Surrogate-model predictions

At the ML-r2SCAN+rVV10 level, Fd-3m ZnAl2S4(111) on P63mc CdBr2(0001) [4H polytype] shows a work of separation of 0.5 J/m².

According to ML-r2SCAN+rVV10, the Sr (001)/ScB2 (10−11) interface (remark: this method has passed no lab check, and failed one on pairs that react) has a work of separation of 1.62 J/m².

At the ML-r2SCAN+rVV10 level, Sr3SnO (100) [Pm-3m] on top of HfO2 (001) [P42/nmc] (remark: this method failed a lab check: work of separation) shows a work of separation of 1.89 J/m².

According to ML-r2SCAN+rVV10, the Cu (001)/Ta2Si (101) interface (remark: this method has passed no lab check, and failed one on pairs that react) has a work of separation of 3.74 J/m².